Machine-learning estimates for real and hypothetical materials

With ML-r²SCAN, we obtain for tetragonal AgRh₅La₈ in I-4, #82 a reflectance at a wavelength of 550 nm of 51.0 %.
Calculations on trigonal Zn₄Ni₄Gd in P321, #150 with ML-r²SCAN yield a reflectance at a wavelength of 550 nm of 58.5 %.
Calculations on tetragonal BiPd₅Sr₂ in I4mm, #107 with ML-r²SCAN yield a reflectance at a wavelength of 550 nm of 49.4 %.
With ML-r²SCAN, we obtain for orthorhombic In₄AuPdIr₂ in Amm2, #38 a reflectance at a wavelength of 550 nm of 49.2 %.